Estimated by a model fitted to DFT

According to ML-estimated r2SCAN, the interstitial As atom, q = +1 in monoclinic HfO2 has a long-range migration barrier of 2.77 eV.

At the ML-predicted HSE06 level, Ni migration by the interstitial mechanism in ZrO2 (space group P42/nmc) (tetragonal, charge 0) shows a diffusion barrier of 1.23 eV.